Machine-learning estimates, not calculations

surrogate DFT-HSE06 gives the F(Si)-F(i) complex in 4H-SiC (space group P63mc, #186) a pair binding energy (F(Si)[1+] + F(i)[1+] -> (F(Si)-F(i))[2+], positive means attraction) of 3.82 eV.